{"formula": "SbH₁₀C₈N₉O₃", "sg": "#2", "xc": "ML-HSE06", "refractive index": 1.71}
{"formula": "Rb₂SnS₃", "sg": "#176", "xc": "ML-r2SCAN+rVV10", "bulk modulus −V(∂P/∂V) [GPa]": 18}
{"formula": "TiIrAg₂", "sg": "#123", "xc": "ML-r2SCAN", "σ_abs/V for a small spherical nanoparticle in water at λ = 700–1350 nm [μm²/μm³]": 4.02}
{"formula": "SrNi4Sb2", "sg": "R-3m", "xc": "ML-r2SCAN", "dip position in the reflection spectrum [nm]": 442}